Machine-learning estimates, not calculations

Q: What does surrogate DFT-r2SCAN give for P diffusing interstitially in zinc selenide (q = 0)?
A: The migration barrier is 0.73 eV.

Task: estimate the ML-estimated DFT-r2SCAN result for diffusion of Cu-site Ca via Cu vacancies in copper.
Answer: migration barrier 0.99 eV

Q: What does ML-estimated DFT-r2SCAN give for diffusion of Si-site F via Si vacancies in C54 titanium disilicide?
A: The migration barrier is 1.2 eV.

Q: What does ML-estimated DFT-r2SCAN give for Li migration by the interstitial mechanism in WS2 [P63/mmc] (bulk 2H, charge +1)?
A: The migration barrier is 0.6 eV.

Q: What does ML-DFT-r2SCAN give for Ti diffusing interstitially in cadmium telluride (q = 0)?
A: The migration barrier is 0.89 eV.

Q: What does ML-predicted DFT-r2SCAN give for Mn migration by the vacancy mechanism in Al2O3 [C2/m] (θ-phase, on Al's site, paired with a vacancy of Al, charge -3)?
A: The migration barrier is 2.48 eV.

Task: estimate the surrogate DFT-r2SCAN result for Mo diffusing interstitially in gallium antimonide (q = +1).
Answer: migration barrier 0.93 eV

Q: What does surrogate DFT-r2SCAN give for As diffusing interstitially in monoclinic zirconium dioxide (q = +3)?
A: The migration barrier is 3.05 eV.

Q: What does ML-predicted DFT-r2SCAN give for diffusion of La-site K via La vacancies in hexagonal lanthana (q = -5)?
A: The migration barrier is 1.88 eV.

Q: What does ML-DFT-r2SCAN give for W diffusing interstitially in rutile titanium dioxide (q = +4)?
A: The migration barrier is 1.75 eV.

Task: estimate the surrogate DFT-r2SCAN result for Mg diffusing interstitially in polar orthorhombic hafnia (q = 0).
Answer: migration barrier 1.81 eV

Q: What does surrogate DFT-r2SCAN give for B diffusing interstitially in bixbyite indium(III) oxide (q = -1)?
A: The migration barrier is 1.83 eV.

Task: estimate the ML-predicted DFT-HSE06 result for diffusion of Si-site S via Si vacancies in 3C-silicon carbide (q = -1).
Answer: migration barrier 4.73 eV

Task: estimate the ML-predicted DFT-r2SCAN result for C diffusing interstitially in cuprite copper(I) oxide (q = +2).
Answer: migration barrier 1.1 eV

Q: What does ML-predicted DFT-HSE06 give for Ta diffusing interstitially in bixbyite scandia (q = +2)?
A: The migration barrier is 2.31 eV.

Q: What does ML-DFT-r2SCAN give for Ti diffusing interstitially in silicon (q = -1)?
A: The migration barrier is 1.79 eV.

Q: What does ML-estimated DFT-r2SCAN give for Br diffusing interstitially in α-quartz silica (q = -1)?
A: The migration barrier is 0.21 eV.

Task: estimate the ML-estimated DFT-HSE06 result for diffusion of C-site S via C vacancies in diamond-cubic carbon (q = +1).
Answer: migration barrier 7.85 eV

Q: What does ML-predicted DFT-r2SCAN give for diffusion of Ta-site Si via Ta vacancies in rock-salt tantalum carbide?
A: The migration barrier is 4.64 eV.

Task: estimate the ML-estimated DFT-r2SCAN result for Sr migration by the vacancy mechanism in Co [P63/mmc] (hcp, on Co's site, paired with a vacancy of Co).
Answer: migration barrier 1.47 eV

Q: What does ML-estimated DFT-r2SCAN give for P diffusing interstitially in aluminum nitride (q = +3)?
A: The migration barrier is 1.46 eV.

Task: estimate the ML-DFT-r2SCAN result for C migration by the interstitial mechanism in HfSiO4 [I41/amd] (zircon-type, charge +2).
Answer: migration barrier 1.53 eV

Task: estimate the ML-DFT-HSE06 result for Ru diffusing interstitially in zinc-blende boron arsenide (q = 0).
Answer: migration barrier 1.92 eV

Task: estimate the ML-DFT-r2SCAN result for diffusion of Ga-site W via Ga vacancies in β-gallium(III) oxide (q = -2).
Answer: migration barrier 2.57 eV

Q: What does ML-estimated DFT-r2SCAN give for W diffusing interstitially in bulk 2H-molybdenum disulphide (q = +3)?
A: The migration barrier is 1.45 eV.

Task: estimate the surrogate DFT-HSE06 result for Ni migration by the vacancy mechanism in ZnS [F-43m] (zinc-blende, on Zn's site, paired with a vacancy of Zn, charge -2).
Answer: migration barrier 1.42 eV